Values estimated by a neural network for known or invented materials (not calculations)

We ran ML-HSE06 on Yb on Li's site in Li3BO3 (R-3c) (remark: further charges may be stable) and found that its trap level E$_t$ − E$_v$ (+/0) is 5.90 eV.
When triclinic Al$_4$Ge$_4$AsP$_3$O$_{24}$ (P-1) is calculated with ML-r2SCAN, the formation energy per atom is -2.33 eV/atom.